These calculated values have been blurred a little, so none is exact.

For cubic BAs (110) on an orthorhombic SrSnO₃ (001) substrate, the E_c(BAs) - E_c(SrSnO₃) expected from approximate r²SCAN+rVV10 with HSE06 band edges is about 1.83 eV.
What does approximate r²SCAN+rVV10 with HSE06 band edges give for the Schottky barrier to the conduction band of the hexagonal Mg (101̄0)/cubic BeSe (110) contact (remark: this method failed a lab check: a barrier's change between two metals on one substrate)? 1.41 eV.
According to approximate HSE06, the E_b for Ge_C⁰ + Hᵢ¹⁻ -> (Ge_C–Hᵢ)¹⁻ (> 0 is attractive) for the Ge_C–Hᵢ pair in cubic diamond (carbon) equals about 0.1 eV.
Going by approximate HSE06, the migration barrier for 3D diffusion for chromium hopping between interstitial positions in BAs (boron monoarsenide) (F4̄3m, zinc-blende, neutral) (remark: At the highest saddle the closed shell isn't the lowest electronic state; If the spin changes on the way, to 4 unpaired electrons, the barrier in r2SCAN could be as low as 1.86 eV; If the spin changes on the way, to 4 unpaired electrons, the barrier in HSE06 could be as low as 1.51 eV; If the spin changes on the way, to 2 unpaired electrons, the barrier in r2SCAN in the smaller cell could be as low as 2.58 eV) should be 3.28 eV.
If you need the E_b for Fermi energy at the conduction band edge (> 0 is attractive) for the Cl_O–S_O pair in wurtzite zinc monoxide, approximate HSE06 gives 0.5 eV.
Estimated (1-/0) acceptor level above the valence band for the B_Ga–Ga_As pair in zinc-blende gallium monoarsenide (F4̄3m) (remark: B_Ga–Ga_As can rearrange into a lower defect) (approximate r2SCAN): 0.55 eV.
For the work of separation W_sep for cubic Cs₂ZrCl₆ (110)/tetragonal AlInAs₂ (100) [zincblende (110)], the approximate r²SCAN+rVV10 value is about 0.52 J/m^2.
With exchange and correlation described by approximate r2SCAN, the E_b for S_O⁰ + Vac_O¹⁺ -> (S_O–Vac_O)¹⁺ (> 0 is attractive) for S on O's site next to a vacancy of O in monoclinic HfO2 (P21/c) (remark: a level of S_O–v_O may be missing) is 0.7 eV.
